Crystal; Functional; Result
tetragonal CaO2 (001)/NiH2 (0001) (R-3m) heterojunction; ML-r2SCAN+rVV10 with HSE06 band edges; band offset VBM(CaO2) − VBM(NiH2) -0.2 eV
tetragonal BaMoO4 (001)/trigonal CaMg2Bi2 (10-11) heterojunction; ML-r2SCAN+rVV10 with HSE06 band edges; band offset VBM(BaMoO4) − VBM(CaMg2Bi2) -5.4 eV
rhombohedral ScAlCO (01-12)/tetragonal MgF2 (100) heterojunction; ML-r2SCAN+rVV10 with HSE06 band edges; band offset VBM(ScAlCO) − VBM(MgF2) 7.0 eV
cubic ZnS (100)/SiC (110) (F-43m) heterojunction; ML-r2SCAN+rVV10 with HSE06 band edges; band offset VBM(ZnS) − VBM(SiC) -0.4 eV